Surrogate-model predictions

estimated r²SCAN+rVV10 gives P-3m1 ZrTe2(0001) on P63/mmc ScTe(10-10) a work of separation of 0.26 J/m².
estimated r²SCAN+rVV10 gives P63/mmc Ho(10-11) on P213 RhSi(110) a work of separation of 3.56 J/m².
estimated r²SCAN+rVV10 predicts that R-3m Bi3Se4(0001) on Fm-3m NbC(100) has a work of separation of 0.86 J/m².
estimated r²SCAN+rVV10 predicts that CoSi2(111) [Fm-3m]/LuS(100) [Fm-3m] has a work of separation of 1.98 J/m².
estimated r²SCAN+rVV10 predicts that ZrSiS(001) [P4/nmm]/YSi2(101) [I4_1/amd] has a work of separation of 0.95 J/m².
estimated r²SCAN+rVV10 gives CuGaSe2(101) [I-42d]/CsICl2(01-12) [R-3m] a work of separation of 0.38 J/m².
estimated r²SCAN+rVV10 predicts that Ti4O5(001) [I4/m]/PdHg(101) [P4/mmm] has a work of separation of 1.83 J/m².
estimated r²SCAN+rVV10 gives TaSi2(0001) [P6_422]/In(001) [I4/mmm] a work of separation of 1.83 J/m².
estimated r²SCAN+rVV10 gives NbRu(101) [P4/mmm]/HfO2(100) [P4_2/nmc] (remark: this method failed a lab check: work of separation) a work of separation of 2.29 J/m².
estimated r²SCAN+rVV10 gives C2/c BiVO4(11-1) on Pmn21 Cu2CdSiS4(010) a work of separation of 0.42 J/m².
estimated r²SCAN+rVV10 predicts that In(101) on top of Fe2P-structured Pd2Si(10−11) (remark: this method has passed no lab check, and failed one on pairs that react) has a work of separation of 1.94 J/m².
estimated r²SCAN+rVV10 gives Bi(0001) on top of Ca-terminated orthorhombic perovskite-structured CaSnO3(010) (remark: this method failed a lab check: a work of adhesion's change between two substrates) a work of separation of 0.36 J/m².